Surrogate-model predictions

1. hafnium zirconate (Pc, No. 7), (Fe_Zr–Ge_Zr) defect complex, ordered alloy: surrogate HSE06 pair binding energy (positive means attraction) for neutral pair from neutral constituents 0.21 eV
2. 4H-SiC (P63mc), Ga on Si's site next to interstitial Cr: ML-estimated HSE06 pair binding energy (positive means attraction) for neutral pair from neutral constituents 3.04 eV
3. tetragonal rutile tin(IV) oxide, (C_Sn–F_O) defect complex: surrogate HSE06 pair binding energy (positive means attraction) for C_Sn^+ + F_O^+ → (C_Sn–F_O)^2+ 0.7 eV
4. zinc-blende SiGe (F-43m, No. 216), substitutional fluorine on the silicon site adjacent to substitutional vanadium on the silicon site, ordered alloy: estimated HSE06 pair binding energy (positive means attraction) for F_Si^+ + vanadium_Si^0 → (F_Si–vanadium_Si)^+ 0.65 eV
5. 2H-tungsten(IV) sulfide (P6_3/mmc, No. 194), (Mg_W–Se_S) defect complex: ML-predicted HSE06 pair binding energy (positive means attraction) for Mg_W^2- + Se_S^0 → (Mg_W–Se_S)^2- 0.05 eV
6. fluorite calcium difluoride, (C_Ca–Re_Ca) defect complex: ML-HSE06 pair binding energy (positive means attraction) for EF at the CBM 0.89 eV
7. wurtzite AlN (P63mc), Zn on Al's site next to interstitial C: estimated HSE06 pair binding energy (positive means attraction) for Zn_Al^- + C_i^- → (Zn_Al–C_i)^2- -0.14 eV
8. rutile TiO2 (P42/mnm), Ga on Ti's site next to Sn on Ti's site: ML-predicted HSE06 pair binding energy (positive means attraction) for Ga_Ti^0 + Sn_Ti^0 → (Ga_Ti–Sn_Ti)^0 -0.02 eV
9. 2H-tungsten(IV) selenide (P6_3/mmc, No. 194), (Ti_W–Zn_W) defect complex: estimated HSE06 pair binding energy (positive means attraction) for Ti_W^0 + Zn_W^0 → (Ti_W–Zn_W)^0 0.49 eV
10. wurtzite beryllium monoxide, (Y_Be–N_i) defect complex: ML-predicted HSE06 pair binding energy (positive means attraction) for Y_Be^+ + N_i^+ → (Y_Be–N_i)^2+ -0.38 eV
11. sphalerite (zinc monosulfide), (C_i–Cu_i) defect complex: surrogate HSE06 pair binding energy (positive means attraction) for EF at the CBM 1.04 eV
12. quartz (silicon(IV) oxide) (P3_221, No. 154), (Fe_i–O_i) defect complex: ML-predicted HSE06 pair binding energy (positive means attraction) for EF at midgap 2.87 eV
13. 2H-moly disulfide, (Y_Mo–C_i) defect complex: ML-HSE06 pair binding energy (positive means attraction) for Y_Mo^- + C_i^+ → (Y_Mo–C_i)^0 1.75 eV
14. beta-Ga2O3 (C2/m), Hf on Ga's site next to Si on Ga's site: ML-estimated HSE06 pair binding energy (positive means attraction) for Fermi level at the host's own trapped hole's level -0.28 eV
15. hexagonal boron nitride, (Sb_B–K_i) defect complex: ML-predicted HSE06 pair binding energy (positive means attraction) for Sb_B^0 + K_i^+ → (Sb_B–K_i)^+ 0.78 eV
16. α-SnO (P4/nmm), W on Sn's site next to interstitial Cu: estimated HSE06 pair binding energy (positive means attraction) for W_Sn^2+ + Cu_i^+ → (W_Sn–Cu_i)^3+ -0.34 eV